# Values estimated by a neural network for materials that may not exist (not first-principles results)

ordered W$_{0.5}$Mo$_{0.5}$TeS (Pmma), S on the Mo site (SMo) by ML-r2SCAN+rVV10 with HSE06 band edges (remark: further charges may be stable) → acceptor ionization energy (-1/0) 0.63 eV
Mg$_{3}$Al$_{14}$O$_{24}$ (Cm), substitutional Ga on the Mg site (GaMg) by ML-r2SCAN with HSE06 band edges (remark: further charges may be stable) → acceptor ionization energy (-1/0) 5.91 eV
CdF$_{2}$ (Fm$\bar{3}$m), F interstitial ($\mathrm{F_{i}}$) by ML-r2SCAN with HSE06 band edges (remark: further charges may be stable) → acceptor ionization energy (-1/0) 1.87 eV
AgNiSbS$_{3}$ (P2$_{1}$2$_{1}$2$_{1}$), substitutional C on the Sb site (CSb) by ML-r2SCAN with HSE06 band edges (remark: further charges may be stable) → acceptor ionization energy (-1/0) 0.67 eV
CuInSeS (Cc), substitutional N on the S site (NS) by ML-r2SCAN with HSE06 band edges (remark: further charges may be stable) → acceptor ionization energy (-1/0) 0.11 eV
Mg$_{2}$HfO$_{4}$ (C2/m), substitutional N on the O site (NO) by ML-hybrid DFT (HSE06) (remark: further charges may be stable) → acceptor ionization energy (-1/0) 2.25 eV
BeSiAsP (I212121), Cu on Be's site by ML-r2SCAN with HSE06 band edges (remark: further charges may be stable) → acceptor ionization energy (-1/0) 0.38 eV
Sr$_{2}$V$_{2}$O$_{7}$ (P$\bar{1}$), interstitial H atom ($\mathrm{H_{i}}$) by ML-DD-RSH-CAM (remark: further charges may be stable) → acceptor ionization energy (-1/0) 4.92 eV
KLiMgS2 (I-4m2), Li vacancy by ML-hybrid DFT (HSE06) (remark: further charges may be stable) → acceptor ionization energy (-1/0) 0.76 eV
SrIn2O4 (P21/c), Dy on Sr's site by ML-DD-RSH-CAM (remark: further charges may be stable; 4f levels left out) → acceptor ionization energy (-1/0) 4.45 eV
Ge3N4 (P63/m), Dy on Ge's site by ML-r2SCAN with HSE06 band edges (remark: further charges may be stable; 4f levels left out) → acceptor ionization energy (-1/0) 0.90 eV
SrAs (P$\bar{6}$2m), substitutional P on the As site (PAs) by ML-hybrid DFT (HSE06) (remark: further charges may be stable) → acceptor ionization energy (-1/0) 0.82 eV
BaGeF$_{6}$ (R$\bar{3}$m), substitutional Mn on the Ge site (MnGe) by ML-hybrid DFT (HSE06) (remark: further charges may be stable) → acceptor ionization energy (-1/0) 4.17 eV
HgGa$_{4}$As$_{4}$S (R3m), S vacancy defect (VS) by ML-hybrid DFT (HSE06) (remark: further charges may be stable) → acceptor ionization energy (-1/0) 0.96 eV
B1 AlN, substitutional Mg on the Al site (MgAl) by ML-r2SCAN with HSE06 band edges (remark: further charges may be stable) → acceptor ionization energy (-1/0) 0.23 eV
BaMg3TiN4 (Cm), Nb on Ti's site by ML-hybrid DFT (HSE06) (remark: further charges may be stable) → acceptor ionization energy (-1/0) 3.27 eV
ordered ZnSn$_{0.5}$Si$_{0.5}$As$_{2}$ (I$\bar{4}$), Zn vacancy defect (VZn) by ML-DD-RSH-CAM (remark: further charges may be stable) → acceptor ionization energy (-1/0) 0.16 eV
BiI$_{3}$ (R$\bar{3}$), substitutional Sn on the Bi site (SnBi) by ML-r2SCAN+rVV10 with HSE06 band edges (remark: further charges may be stable) → acceptor ionization energy (-1/0) 1.27 eV
ZnPtF$_{6}$ (R$\bar{3}$), substitutional Cr on the Pt site (CrPt) by ML-r2SCAN with HSE06 band edges (remark: further charges may be stable) → acceptor ionization energy (-1/0) 2.71 eV
HoPdBi (F$\bar{4}$3m), interstitial H atom ($\mathrm{H_{i}}$) by ML-hybrid DFT (HSE06) (remark: further charges may be stable; 4f levels left out) → acceptor ionization energy (-1/0) 0.00 eV
ordered TiPtSn$_{0.5}$Si$_{0.5}$ (Pm), substitutional N on the Si site (NSi) by ML-hybrid DFT (HSE06) (remark: further charges may be stable) → acceptor ionization energy (-1/0) 0.46 eV
C$_{12}$H$_{15}$Cl$_{3}$NO$_{5}$P (P2$_{1}$), C vacancy defect (VC) by ML-r2SCAN with HSE06 band edges (remark: further charges may be stable) → acceptor ionization energy (-1/0) 4.28 eV
Bi$_{6}$MoO$_{9}$Cl$_{6}$ (P2$_{1}$/m), substitutional Mg on the Bi site (MgBi) by ML-r2SCAN with HSE06 band edges (remark: further charges may be stable) → acceptor ionization energy (-1/0) 0.66 eV
Sr$_{8}$Zn$_{4}$Ta$_{3}$SbO$_{20}$F$_{4}$ (P1), F vacancy defect (VF) by ML-DD-RSH-CAM (remark: further charges may be stable) → acceptor ionization energy (-1/0) 5.65 eV
Na2MgZnBi2 (Ibam), Bi vacancy by ML-r2SCAN with HSE06 band edges (remark: further charges may be stable) → acceptor ionization energy (-1/0) 0.46 eV
Ga$_{2}$GeSe (I$\bar{4}$2d), substitutional Co on the Ge site (CoGe) by ML-r2SCAN with HSE06 band edges (remark: further charges may be stable) → acceptor ionization energy (-1/0) 0.39 eV
Li$_{4}$Al$_{8}$Nb$_{3}$VN$_{16}$ (P2$_{1}$), substitutional Mn on the Al site ($\mathrm{Mn_{Al}}$) by ML-r2SCAN with HSE06 band edges (remark: further charges may be stable) → acceptor ionization energy (-1/0) 2.33 eV
Hf$_{2}$Ti$_{3}$C$_{4}$Se$_{6}$O$_{30}$ (P$\bar{1}$), substitutional N on the Se site (NSe) by ML-hybrid DFT (HSE06) (remark: further charges may be stable) → acceptor ionization energy (-1/0) 1.84 eV
C$_{16}$H$_{11}$N$_{3}$ (P$\bar{1}$), substitutional K on the N site (KN) by ML-hybrid DFT (HSE06) (remark: further charges may be stable) → acceptor ionization energy (-1/0) 2.33 eV
ordered CdSn$_{0.5}$Si$_{0.5}$As$_{2}$ (I$\bar{4}$), substitutional Li on the Cd site (LiCd) by ML-DD-RSH-CAM (remark: further charges may be stable) → acceptor ionization energy (-1/0) 0.00 eV
Li$_{3}$Al$_{3}$Ge$_{5}$TeSe$_{2}$ (C2), Al vacancy defect (VAl) by ML-r2SCAN+rVV10 with HSE06 band edges (remark: further charges may be stable) → acceptor ionization energy (-1/0) 0.48 eV
CoTa$_{7}$O$_{19}$ (P$\bar{6}$c2), Co interstitial ($\mathrm{Co_{i}}$) by ML-r2SCAN with HSE06 band edges (remark: further charges may be stable) → acceptor ionization energy (-1/0) 3.13 eV